crystal, space group, method, estimated E_g [eV]
Sn2Ta7PbC6, P-1, ML-DFT (r2SCAN), 0.0
UK2S3, C2/m, ML-r²SCAN+rVV10, 0.6
GaRh2Mg2Sc5, P4/mbm, ML-DFT (r2SCAN), 0.0
AgMg3Li2F9, P-1, ML-DFT (r2SCAN), 3.5
CuBa2Mo, Pmmm, ML-DFT (r2SCAN), 0.0
Mo2ThCsO8Cl, P21/c, ML-r²SCANh, 4.7
cerous sulfide, Pnma, ML-DFT (r2SCAN), 0.1
KMnSnCl5, C2/c, ML-r²SCAN+U+rVV10, 3.3
AlSn2AgZr, I-4m2, ML-DFT (r2SCAN), 0.0
Ti3Sr2O2N3, I4/mmm, ML-DFT (r2SCAN), 0.0
Au2Co4Y, I4/mmm, ML-DFT (r2SCAN), 0.0
RuZr3Ta4, Pmmm, ML-DFT (r2SCAN), 0.0